Estimates for ideal, clean interfaces

estimated r²SCAN+rVV10 run on Ag2SeO4(011)/Li2Se(110) finished: work of separation (WoS) = 1.22 J/m^2